Rough figures, taken from calculations and perturbed at random

approximate r2SCAN run on Co, Mg_Co-V_Co pair, hcp finished: kinetic barrier to long-range diffusion (in all three dimensions) = 1.18 eV
approximate r2SCAN run on β-Ga2O3, 0 state of interstitial Pd finished: migration barrier (along [0 1 0]) = 0.17 eV